Cd₃Ga₆Cu₆S₅O₁₀(010) surface in Pmm2 by an ML model of the study of adsorption in HSE06+D4 (starting from r2SCAN+rVV10's structures) => E_ads of CO (HSE06+D4) -0.71 eV
Nd2Al3Ge4 in Cmce, (221) surface by an ML model of the study of adsorption in HSE06 (starting from r2SCAN's structures) => HSE06 adsorption energy of H -0.39 eV